Crystal  Theory  Remark  Electron barrier [eV]
RhSn on a GaN(000-1) substrate  ML-r²SCAN with HSE06 band edges  this method failed a lab check  1.66
TiCu2Al on an InAlAs2(001) substrate  ML-r²SCAN with HSE06 band edges  this method failed a lab check  0.37
PdTe2 on an AlGaN2(000-1) substrate  ML-r²SCAN with HSE06 band edges  this method failed a lab check  2.79
MoN on InGaAs2(001)  ML-r²SCAN with HSE06 band edges  this method failed a lab check  -0.06